compound & symmetry & method & result \\
\hline
Hg3In6As7Se2 & P-6c2 & ML-r2SCAN+rVV10 & bulk elastic modulus 50.7 GPa \\
C14H15BrS2O4 & P21 & ML-hybrid DFT (HSE06) & estimated band gap 4.24 eV \\
Ti3W(PO4)6 & R3 & ML-r2SCAN+U & estimated band gap 2.99 eV \\
C18H13RhCl2N2O3 & #2 & ML-r2SCAN+rVV10 & electron effective mass m* 6.7 m_0 \\